Estimated by a model fitted to DFT

Crystal, Functional, Remark, Ideal work of separation [J m-2]
hexagonal ZnO (0001)A covered by hexagonal Sr (0001), estimated r2SCAN+rVV10, this method failed a lab check: work of separation, 3.09
tetragonal Nb4N5 (100) covered by cubic TaN (100), estimated r2SCAN+rVV10, -, 2.51
tetragonal MoO2 (101) covered by bcc Li (110), estimated r2SCAN+rVV10, -, 2.91
rhombohedral CaCN2 (11-20) covered by hexagonal Tm (0001), estimated r2SCAN+rVV10, this method failed a lab check: work of separation, 1.37